Machine-learning estimates, not calculations

We ran estimated r2SCAN+rVV10 on PaN(100) [Fm-3m] on a NbGa3(001) [I4/mmm] substrate and found that its separation work is 2.36 J/m2.
We ran estimated r2SCAN+rVV10 on P63/mmc PtSn(10-10) on Fm-3m Rh(100) and found that its separation work is 3.16 J/m2.
We ran estimated r2SCAN+rVV10 on P-3m1 HfTe2(0001) on Pm-3m LaZn(111) and found that its separation work is 1.2 J/m2.
We ran estimated r2SCAN+rVV10 on the Ir(001)–4H-type SiC(11−20) interface (remark: this method failed its lab check) and found that its ideal work of separation (W_sep) is 4.17 J/m2.
We ran estimated r2SCAN+rVV10 on TaAs2(20-1) [C2/m] on a Ba3P2O8(01-15) [R-3m] substrate (remark: this method failed a lab check: work of separation) and found that its separation work is 0.65 J/m2.
When Fm-3m VN(100) on Pnnm CaCl2(110) is calculated with estimated r2SCAN+rVV10 (remark: this method failed a lab check: work of separation), the separation work is 0.42 J/m2.
We ran estimated r2SCAN+rVV10 on PtIn2(111) [Fm-3m] on a BiOI(001) [P4/nmm] substrate (remark: this method failed a lab check: work of separation) and found that its separation work is 0.37 J/m2.
When GeO2(01-11) [P3_121] on a KI(110) [Fm-3m] substrate is calculated with estimated r2SCAN+rVV10, the separation work is 0.55 J/m2.
We ran estimated r2SCAN+rVV10 on Co2FeAl(110) [Fm-3m] on a Tb(10-10) [P6_3/mmc] substrate and found that its separation work is 3.44 J/m2.
We ran estimated r2SCAN+rVV10 on Pm-3m HoMg(100) on Cmcm Sr3Sn2O7(100) (remark: this method failed a lab check: work of separation) and found that its separation work is 1.72 J/m2.
When Ta(110) [Im-3m] on an ErMg(111) [Pm-3m] substrate is calculated with estimated r2SCAN+rVV10, the separation work is 2.88 J/m2.
When K2PtS2(011) [Immm] on a SrF2(111) [Fm-3m] substrate is calculated with estimated r2SCAN+rVV10, the separation work is 0.37 J/m2.
When P-6m2 GaSe(0001) on P63/mmc Na3P(0001) is calculated with estimated r2SCAN+rVV10, the separation work is 0.31 J/m2.
We ran estimated r2SCAN+rVV10 on SrTl(111) [Pm-3m] on a Li(110) [Im-3m] substrate and found that its separation work is 1.24 J/m2.
We ran estimated r2SCAN+rVV10 on Zr(10-10) [P6_3/mmc] on a Fe2B(211) [I4/mcm] substrate and found that its separation work is 4.15 J/m2.
We ran estimated r2SCAN+rVV10 on HfGe2(010) [Cmcm] on a TaAs2(10-1) [C2/m] substrate and found that its separation work is 1.87 J/m2.